Estimated by a model fitted to DFT

When As on N's site next to C on N's site in bulk hexagonal BN is calculated with ML-estimated HSE06, the binding energy (attraction positive) for As_N(+1) + C_N(+1) → As_N–C_N(+2) is 1.24 eV.
We ran ML-estimated HSE06 on interstitial Co and Al substituting for Zr side by side in m-ZrO2 and found that its pair binding energy for a Fermi level at mid-gap is 1.25 eV.
When As migration by the interstitial mechanism in TiO2 (P42/mnm) (rutile, charge +3) is calculated with ML-HSE06, the energy barrier for diffusion (excluding formation) is 1.15 eV.
When a complex of the In-on-Hf substitution and the Mn interstitial at nearest-neighbour separation in monoclinic HfO2 is calculated with estimated HSE06, the binding energy of the pair in charge state +2 is 1.13 eV.
We ran estimated HSE06 on a nearest-neighbor pair of La substituting for Mg and a La_Mg substitution in MgO (Fm-3m) and found that its binding energy (positive if they attract) (Fermi level at mid-gap) is -0.45 eV.
When a complex of Bi at a Ge site and Re replacing a Ge atom in germanium is calculated with ML-HSE06, the binding energy evaluated at the valence band's top is -0.27 eV.
When a nearest-neighbor pair of Sn replacing an Al atom and an Ag atom occupying a La site in rhombohedral LaAlO3 (R-3c) is calculated with estimated HSE06 (remark: shallow levels aren't counted), the E(0/-1) − E_VBM is 0.96 eV.
When Sr at a site normally held by Zn in the first coordination shell of the C-on-O substitution in wurtzite ZnO is calculated with estimated HSE06, the binding energy evaluated at mid-gap is -0.07 eV.
When Y on the Si sublattice with the F_i defect as its nearest neighbour in 4H-SiC is calculated with ML-predicted HSE06, the reaction energy gain for Y_Si(-1) + F_i(+1) → Y_Si–F_i(0) is 1.56 eV.
When Ag on the Y sublattice and an extra O atom between lattice sites on neighbouring sites in C-type Y2O3 is calculated with estimated HSE06, the binding energy for Ag_Y(-2) + O_i(-2) → Ag_Y–O_i(-4) is -0.97 eV.
When Ge on the Si sublattice paired with a single Pd atom replacing Si at nearest-neighbour distance in Si-I is calculated with ML-predicted HSE06 (remark: shallow levels aren't counted), the 0/-1 thermodynamic level below the CBM is 0.2 eV.
We ran ML-estimated HSE06 on the nearest-neighbour pair of an interstitial F atom and Si occupying one C site in cubic diamond (C) and found that its binding energy for all-neutral constituents is 0.55 eV.
We ran surrogate hybrid DFT (HSE06) on an interstitial vanadium atom neighboring a Zr dopant on a Si site in β-Si3N4 (remark: shallow levels aren't counted) and found that its (+/2+) CTL above the VBM is 2.08 eV.
When Sn in place of one Zn atom beside a Fe_Zn substitution in sphalerite (ZnS) is calculated with ML-HSE06 (remark: shallow levels aren't counted), the +2/0 thermodynamic level (from VBM) is 1.93 eV.
When substitutional C on the As sublattice paired with substitutional Cd on the Ga sublattice in zinc-blende GaAs is calculated with surrogate HSE06, the complex binding energy for total charge -2 is -0.25 eV.
When Be on Hf's site next to Se on O's site in Hf0.5Zr0.5O2 in hafnia's polar orthorhombic form, with Hf and Zr in alternate (001) planes is calculated with ML-estimated HSE06, the binding energy with pair and constituents neutral is 3.91 eV.
We ran ML-estimated HSE06 on a single Li atom replacing Al paired with Mn substituting for Al at nearest-neighbour distance in alpha-Al2O3 (R-3c) and found that its Fermi-level-dependent binding energy at the valence band's top is -0.29 eV.
We ran ML-estimated r2SCAN on the interstitial Bi atom in the +3 charge state in BAs (F-43m) (zinc-blende) and found that its hopping barrier for long-range diffusion is 2.53 eV.
When Nb on Ga moving with a neighbouring V_Ga in the -2 charge state in GaSb (zinc-blende) is calculated with estimated HSE06, the rate-limiting migration barrier is 1.83 eV.
When the Ge_Ga-Li_i pair in wurtzite GaN (P63mc) is calculated with ML-predicted HSE06, the reaction energy gain for Ge_Ga(+1) + Li_i(+1) + 2 e⁻ → Ge_Ga–Li_i(0) is -0.47 eV.
When iron in place of one hafnium atom paired with substitutional indium on the silicon sublattice in HfSiO4 (I41/amd) is calculated with ML-predicted HSE06 (remark: shallow levels aren't counted), the -2/-3 charge-state transition energy above the VBM is 4.77 eV.
When the 1NN complex of one Se atom in place of a host N atom with substitutional As on the N site in 2H-AlN is calculated with estimated HSE06, the binding energy of the pair in charge state 0 is 0.18 eV.
We ran ML-HSE06 on Mo on the Ga sublattice adjacent to an empty O lattice site in β-Ga2O3 (remark: shallow levels aren't counted) and found that its transition level above valence band (+3/+2) is 2.23 eV.
We ran estimated HSE06 on a Fe atom at an interstitial site beside a Ca_Si substitution in α-quartz SiO2 (remark: shallow levels aren't counted) and found that its transition level above valence band (+2/+1) is 0.63 eV.
We ran ML-predicted r2SCAN on Ag substituting Ni and migrating via a Ni vacancy in NiSi (Pnma) (orthorhombic) and found that its migration barrier is 2.46 eV.
When the La_Sn-Zr_Sn pair in rutile SnO2 is calculated with ML-estimated HSE06 (remark: shallow levels aren't counted), the location of ε(+2/+1) above the valence band edge is 0.08 eV.
We ran surrogate HSE06 on the P_N-Zr_Si pair in Si2N2O (Cmc21) and found that its binding energy associated with P_N(+2) + Zr_Si(0) → P_N–Zr_Si(+2) is 1.12 eV.
We ran estimated r2SCAN on S_Te bound to a nearest-neighbour Te vacancy [+2] in ZnTe (F-43m) (zinc-blende) and found that its migration enthalpy is 1.46 eV.
We ran estimated HSE06 on a single Mn atom replacing In next to the Ti-on-In substitution in cubic In2O3 and found that its binding energy (positive if they attract) (Fermi level at the host's own trapped hole's level) is -0.49 eV.
When C-site Nb with an adjacent C vacancy in TiC (Fm-3m) (rock-salt) is calculated with ML-estimated r2SCAN, the diffusion barrier is 5.3 eV.
When interstitial Ta, q = +2 in InGaZnO4 (P2/m) (ordered crystalline) is calculated with ML-predicted HSE06, the migration barrier is 1.13 eV.
We ran estimated HSE06 on a complex of the C-on-O substitution and F at a site normally held by O at nearest-neighbour separation in hexagonal La2O3 (P-3m1) (remark: shallow levels aren't counted) and found that its E(-1/-3) − E_VBM is 5.17 eV.